# Estimates from a network trained on simulations

formula, symmetry, case, method, remark, result
ordered Mg0.75Zn0.25O, "P-6m2, no. 187", (0001) surface plane, ML-r2SCAN, -, ionization potential 5.27 eV
P4mm PbTiO3(100) on I4/mmm MoSi2(001), -, -, ML-r2SCAN+rVV10, this method failed a lab check, work of separation W_sep 1.85 J/m2
amorphous Si78Al20Sc2 oxynitride with 37% N, -, -, ML-HSE06, a learned potential made the glass, estimated electronic band gap taking tail states into account 4.43 eV
β-Al0.5In0.25Ga1.25O3/β-Al1.5In0.5O3 on β-Ga2O3(010), -, -, an ML model of a dielectric-dependent hybrid with spin–orbit coupling, this method failed a lab check, valence band lineup (first layer measured from the second layer) 0.33 eV
HfSiO4/crystalline W3ScN4 interface, -, -, ML-r2SCAN, a learned potential made the glass, unrelaxed W_sep 1.15 J/m2
1T'-MoTe2(001)/BaAu2O4(110) stack, -, -, ML-r2SCAN+rVV10, this method failed a lab check, work of separation W_sep 0.88 J/m2
La8CoRh2, "C2/m, no. 12", -, ML-r2SCAN, -, estimated band-gap energy 0.00 eV
LaCoInO5, "R-3, no. 148", -, ML-r2SCAN+U, -, compression modulus 152 GPa
K8Ag8Bi7InF40, P-1, -, ML-HSEsol, -, estimated band-gap energy 4.53 eV
Rh(111)/HfC(110), -, -, ML-r2SCAN+rVV10, this method failed a lab check, work of separation W_sep 5.07 J/m2
Sn2CoIrSe2, "P212121, no. 19", -, ML-r2SCAN+rVV10, -, shear modulus G 69 GPa
amorphous Si16Sn10Se74, -, -, ML-r2SCAN+rVV10, a learned potential made the glass, mass density ρm 4.02 g/cm³
Er2HfS5, "C2/m, no. 12", (110) surface plane, ML-r2SCAN, -, surface formation energy 0.51 J/m2
junction between In0.1875Al0.25Ga0.5625N and Ga0.75Al0.25N grown on ZnO(0001), -, -, ML-HSE06 with spin–orbit coupling, this method failed a lab check, conduction band lineup (second layer measured from the first layer) 0.45 eV
Sc3Si5 on Ge(110), -, -, ML-r2SCAN, -, specific interfacial energy 0.25 J/m2
Li2MnSi2AgPdSe, C2/m, (310) surface, ML-r2SCAN, -, work function 4.00 eV
Mg2In2Te5, "P-3m1, no. 164", V_Te defect, ML-HSE06, further charges may be stable, acceptor ionization energy (0/−) 1.03 eV
strontium iron arsenide (SrFe2As2), "I4mm, no. 107", (100) surface plane, ML-r2SCAN, -, work function 3.76 eV
ordered SnTe0.25Se0.75, "P-42m, no. 111", F_Se defect, ML-HSE06, further charges may be stable, transition level ε(+/0) measured from the VBM 0.45 eV
Hg2ZnS3, Cc, -, ML-HSE06, -, estimated band-gap energy 1.19 eV
Y3BiO6, "C2/m, no. 12", (111) surface plane, ML-r2SCAN, -, ionization potential 5.12 eV
Ca-Bi-O glass (cation ratio Ca:Bi = 50:50), -, -, ML-r2SCAN+rVV10, a learned potential made the glass, modulus of elasticity 48.3 GPa
Ca3Bi5, "I-4m2, no. 119", -, ML-r2SCAN+rVV10, -, ħω_p 3.94 eV
lanthanum orthoarsenate (LaAsO4), "P3121, no. 152", -, ML-r2SCAN, without LO-TO splitting, highest phonon wavenumber at q = 0 (without LO–TO splitting) 867 cm^-1